ML-DFT-r2SCAN predicts that IrSc6Te2 in P-62m has a C13 of 55 GPa.
ML-DFT-r2SCAN predicts that SrPd4Ir2 in I4/mmm has a C13 of 113 GPa.
ML-DFT-r2SCAN gives Fe2Pt9Y in P4/mmm a C13 of 183 GPa.
ML-r²SCAN+rVV10 predicts that Ga2SbSe4 in P4/nnc has a C13 of 11 GPa.